Predictions of a model fitted to DFT for possibly hypothetical materials (not calculations).

ML-r2SCAN meta-GGA run on SrV3 (Cmcm) finished: intraband plasma frequency = 2.23 eV
ML-r2SCAN meta-GGA run on GdMn4Al8 (R3) finished: intraband plasma frequency = 2.13 eV
ML-r2SCAN meta-GGA run on SrAl2SiC (Cmcm) finished: intraband plasma frequency = 1.58 eV
ML-r2SCAN meta-GGA run on Ca5LaTi6 (Cmmm) finished: intraband plasma frequency = 1.86 eV
ML-r2SCAN meta-GGA run on InGa4 (I4/mmm) finished: intraband plasma frequency = 7.59 eV
ML-r2SCAN meta-GGA run on Y3CoGa (C2/m) finished: intraband plasma frequency = 1.78 eV
ML-r2SCAN+rVV10 run on CuNiTe2 (P-4m2) finished: intraband plasma frequency = 4.33 eV
ML-r2SCAN meta-GGA run on Ga2PdCu3Ge4 (P4/mmm) finished: intraband plasma frequency = 6.49 eV
ML-r2SCAN meta-GGA run on CaNiRuSi2 (I-4m2) finished: intraband plasma frequency = 4.29 eV
ML-r2SCAN meta-GGA run on LaZr6Zn2 (P-1) finished: intraband plasma frequency = 2.33 eV
ML-r2SCAN meta-GGA run on Zr6Au2SiN (P4/mmm) finished: intraband plasma frequency = 2.72 eV
ML-r2SCAN meta-GGA run on Mg2MnAu9 (P-1) finished: intraband plasma frequency = 5.68 eV
ML-r2SCAN meta-GGA run on Ti7Cr6 (R-3m) finished: intraband plasma frequency = 2.13 eV
ML-r2SCAN meta-GGA run on Hf5TiFe4 (Amm2) finished: r2SCAN plasma frequency = 2.66 eV
ML-r2SCAN meta-GGA run on Ga2Fe9Pt4 (P4/n) finished: intraband plasma frequency = 4.49 eV
ML-r2SCAN meta-GGA run on Sc5Pt6Al (Immm) finished: intraband plasma frequency = 5.25 eV